Properties predicted by machine learning for known or invented materials.

[ML-DFT-r2SCAN] Rh₂Pt₁₁Ir₅NiZn (No. 71): absorption of a small sphere in water (400 to 700 nm) = 9 μm²/μm³
[ML-DFT-r2SCAN] Co₃Ga₂Ti₁₂C₄ (No. 12): absorption of a small sphere in water (400 to 700 nm) = 12 μm²/μm³
[ML-DFT-r2SCAN] SrYNi2As3P2 (R-3m): absorption of a small sphere in water (400 to 700 nm) = 14 μm²/μm³
[ML-DFT-r2SCAN] Ba3Ga8Sn3 (C2/m): absorption of a small sphere in water (400 to 700 nm) = 12 μm²/μm³